Surrogate-model predictions for possibly hypothetical materials

With ML-r²SCAN+rVV10 with HSE06 band edges, we obtain for monolayer PtTe2 on ZrTe2 (remark: this method failed a lab check) a Φ_Bn of 0.88 eV.

Calculations on Ta3VCu9Bi3Se4S12 (R3m, rhombohedral) with ML-r²SCAN+rVV10 yield an average electron effective mass of 2.50 m₀.

With ML-r²SCAN, we obtain for a dilute As solute in Nb (Im-3m) an E_sol relative to the pure solute element of -1.24 eV.

Calculations on 1L PtS2 contacted by TiC(100) with ML-r²SCAN+rVV10 yield an unrelaxed work of separation W_sep of 0.69 J m⁻².

Calculations on the (001) facet of Li3PrTa3NbCo3B9 (Cmcm, orthorhombic) with ML-GGA-PBEsol yield a work function of 2.85 eV.

Calculations on a dilute Ga solute in iridium (Ir) (Fm-3m, cubic) with ML-r²SCAN yield an E_sol relative to the pure solute element of -0.46 eV.

With ML-r²SCAN+rVV10 with HSE06 band edges, we obtain for 1L MoSSe (Se side down) contacted by RhTe2 (remark: this method failed a lab check) a Φ_Bn of 1.19 eV.

Calculations on BeSn2 (C2/c, monoclinic) with ML-r²SCAN yield an average linear thermal expansion coefficient at 300 K of 12.7 10⁻⁶/K.

Calculations on Y3Ge5 on an AlGaAs2(110) substrate with ML-r²SCAN yield an interface energy per unit area of -0.08 J m⁻².

Calculations on amorphous Sb28Ge44Te28 with ML-r²SCAN with HSE06's shift (remark: a learned potential made the glass; this method failed a lab check) yield a predicted Tauc-plot optical bandgap of 0.27 eV.

Calculations on Ba2ZrS4 (I4/mmm, tetragonal) with ML-r²SCAN and r²SCAN+rVV10 yield a static relative permittivity of 36.0.

With ML-DD-RSH-CAM, we obtain for a phosphorus antisite on the arsenic site (P_As) in CsKAsP2 (Fmmm, orthorhombic) (remark: further charges may be stable) a (0/+) CTL above the VBM of 0.17 eV.

Calculations on the (100) surface of HfMoIr (Imma) with ML-r²SCAN yield a surface energy σ of 2.70 J m⁻².

Calculations on NdSc3Cu2O7 (I41/a, tetragonal) with ML-r²SCAN+U, with HSE06's ε∞ yield a static relative permittivity of 21.0.

Calculations on Ba6Mg5 (Immm, orthorhombic) with ML-r²SCAN yield a bulk modulus B of 14.1 GPa.

With an ML model of a dielectric-dependent hybrid+SOC, we obtain for β-Al0.5Ga1.5O3/β-Al1.25In0.25Ga0.5O3 on β-In0.25Ga1.75O3(010) (remark: this method failed a lab check) a band offset CBM(second layer) − CBM(first layer) of 0.30 eV.